Estimates for ideal, clean interfaces

ML-r²SCAN+rVV10 predicts that Pnma ZrPtGe(001) on Pm-3m ZrRh3(100) has an interface separation energy of 4.35 J/m^2. ML-r²SCAN+rVV10 gives PrH₂(111) deposited on ZnSe(110) (remark: this method failed a lab check: work of separation) an interface separation energy of 0.99 J/m^2. ML-r²SCAN+rVV10 predicts that Mo(110) on YAlO3(100) (orthorhombic perovskite structure) (remark: this method failed a lab check: a work of adhesion's change between two substrates) has a work of interfacial separation per unit area of 1.86 J/m^2. ML-r²SCAN+rVV10 predicts that MoP₂(021) deposited on As(0001) has an interface separation energy of 1.17 J/m^2. ML-r²SCAN+rVV10 predicts that Pm-3m Ti3InN(100) on Im-3m Nb(100) has an interface separation energy of 3.93 J/m^2. ML-r²SCAN+rVV10 gives NbPd₃(001) deposited on AgLaOS(001) (remark: this method failed a lab check: work of separation) an interface separation energy of 2.59 J/m^2. ML-r²SCAN+rVV10 gives F-43m SiC(110) on Pnma GeS(100) an interface separation energy of 1.95 J/m^2. ML-r²SCAN+rVV10 predicts that Lu(10-10) deposited on CuAlSe₂(103) (remark: this method failed a lab check: work of separation) has an interface separation energy of 2.38 J/m^2. ML-r²SCAN+rVV10 gives W₅Si₃(110) deposited on PbSe(110) (remark: this method failed a lab check: work of separation) an interface separation energy of 1.84 J/m^2. ML-r²SCAN+rVV10 predicts that Pd₇Se₄(010) deposited on NbSb₂(10-1) has an interface separation energy of 1.58 J/m^2. ML-r²SCAN+rVV10 predicts that YGe₃(001) deposited on SrIn₂P₂(0001) (remark: this method failed a lab check: work of separation) has an interface separation energy of 2 J/m^2. ML-r²SCAN+rVV10 predicts that a Ba(110) coating on Si-terminated V₃Si(111) (remark: this method has passed no lab check, and failed one on pairs that react) has a work of interfacial separation per unit area of 1.85 J/m^2. ML-r²SCAN+rVV10 predicts that TmTl(111) deposited on WSi₂(110) has an interface separation energy of 2.66 J/m^2. ML-r²SCAN+rVV10 gives ZrN(100) deposited on ZrSe₂(0001) (remark: this method failed a lab check: work of separation) an interface separation energy of 1.39 J/m^2. ML-r²SCAN+rVV10 predicts that Hf₃Al₃C₅(0001) deposited on Ta₂Ni(110) has an interface separation energy of 3.86 J/m^2. ML-r²SCAN+rVV10 gives NiSi(001) deposited on SrNiF₆(11-20) (remark: this method failed a lab check: work of separation) an interface separation energy of 3.21 J/m^2. ML-r²SCAN+rVV10 gives Ti(0001) deposited on Ag₃AsS₃(11-20) (remark: this method failed a lab check: work of separation) an interface separation energy of 3.12 J/m^2. ML-r²SCAN+rVV10 predicts that a Na(110) coating on Si-terminated RuSi(111) (remark: this method has passed no lab check, and failed one on pairs that react) has a work of interfacial separation per unit area of 1.64 J/m^2. ML-r²SCAN+rVV10 gives Sb(0001) on LiCl(001) (rock salt structure) (remark: this method failed a lab check: a work of adhesion's change between two substrates) a work of interfacial separation per unit area of 0.23 J/m^2. ML-r²SCAN+rVV10 predicts that NiAl(110) deposited on WN(10-10) has an interface separation energy of 1.81 J/m^2. ML-r²SCAN+rVV10 predicts that Fe(110) on Mo-ended Mo3Si(001) (A15 structure) (remark: this method has passed no lab check, and failed one on pairs that react) has a work of interfacial separation per unit area of 4.98 J/m^2. ML-r²SCAN+rVV10 gives Pnma Sb2Se3(101) on Amm2 KNbO3(010) an interface separation energy of 0.43 J/m^2. ML-r²SCAN+rVV10 predicts that ScNi₂(111) deposited on TiSe(10-10) has an interface separation energy of 2.34 J/m^2. ML-r²SCAN+rVV10 gives TiSi₂(001) [Fddd] deposited on PbBr₂(001) (remark: this method failed a lab check: work of separation) an interface separation energy of 0.96 J/m^2.